{"compound": "trigonal Bi2Ca2Ba", "space_group": "P3m1, trigonal", "method": "ML-r2SCAN+rVV10", "electron band mass [mₑ]": 0.64}
{"compound": "Pb3Yb4O12", "space_group": "P-1", "method": "ML-DFT (r2SCAN)", "electron band mass [mₑ]": 1.38}
{"compound": "rhombohedral BiAg6AsS6", "space_group": "R3, rhombohedral", "method": "ML-DFT (r2SCAN)", "electron band mass [mₑ]": 0.63}
{"compound": "monoclinic AgSeAt", "space_group": "C2/m, monoclinic", "method": "ML-r2SCAN+rVV10", "electron band mass [mₑ]": 0.28}